These calculated values have been blurred a little, so none is exact

1. polar orthorhombic hafnium oxide, zirconium hopping between interstitial positions, charge state +2, unpaired electrons: 2: approximate HSE06 (remark: The search reached its limit of time before it had tried every likely hop, so a lower path is likelier than usual; r2SCAN's barrier changed by +0.51 eV from the smaller supercell to the larger, so it may not be converged in the cell's size; If the spin changes on the way, to 0 unpaired electrons, the barrier in r2SCAN could be as low as 2.00 eV; If the spin changes on the way, to 0 unpaired electrons, the barrier in HSE06 could be as low as 2.05 eV) E_mig within the (0 1 0) plane 2.13 eV
2. wurtzite gallium nitride [P63mc], scandium–carbon defect pair (Sc(Ga)–C(Ga)): approximate HSE06 binding energy of the complex (energy cost of separating the pair) for C(Ga) (q = +1) + Sc(Ga) (q = 0) ⇌ (C(Ga)–Sc(Ga)) (q = +1) 0.39 eV
3. 4H-silicon carbide, titanium–oxygen defect pair (Ti(Si)–O(C)): approximate HSE06 charge-state transition level (2+/+) referenced to the VBM 1.86 eV